* crystalline W3Ag on amorphous ZrO2: ML-r2SCAN meta-GGA (remark: a learned potential made the glass; this method failed a lab check) effective work function 3.95 eV
* amorphous Ag$_{9}$S$_{22}$Sn$_{45}$Te$_{24}$: ML-r2SCAN with HSE06's shift (remark: a learned potential made the glass; this method failed a lab check) estimated Tauc gap 0.50 eV
* amorphous SiO$_{2}$-B$_{2}$O$_{3}$-MgO (17.8 mol% MgO and 11.1 mol% B$_{2}$O$_{3}$, balance SiO$_{2}$): ML-r2SCAN with HSE06's shift (remark: a learned potential made the glass; this method failed a lab check) estimated Tauc gap 7.04 eV
* F12 Pd1 V2 (space group R-3): ML-HSE06 hybrid DFT electronic permittivity 2.80
* Ge–Al$_{0.0625}$Ga$_{0.9375}$P$_{0.875}$Sb$_{0.125}$ heterointerface, (001) orientation, at the in-plane lattice constant of GaAs: ML-HSE06 + SOC (remark: this method failed a lab check) hole barrier from the first layer into the second 0.66 eV
* Fr7As6Pt2S16 (space group P-1), (001) surface: ML-r2SCAN meta-GGA surface energy 0.13 J/m2
* Ca2 O12 Ti5 (space group P-1): ML-r2SCAN meta-GGA (remark: without LO-TO splitting) top optical phonon 818 cm-1
* amorphous Sn42In36Si22 oxide: ML-r2SCAN+rVV10 (remark: a learned potential made the glass) Young's modulus 104 GPa
* amorphous Cu62W27Zr11 oxide: ML-r2SCAN+rVV10 (remark: a learned potential made the glass) formation energy -1.93 eV/atom
* Co1 Cs3 H8 (space group Fmmm): ML-r2SCAN meta-GGA mean electron mass 1.14 m_e
* Cu1 La6 Sn2 (space group P-62m): ML-r2SCAN meta-GGA estimated band gap 0.00 eV
* B1 Bi3 O9 Te1 (space group P6$_{3}$), Br-for-O substitution, in the growth that favours it most: ML-r2SCAN with HSE06 band edges (remark: further charges may be stable) formation energy with Fermi level in mid gap 2.13 eV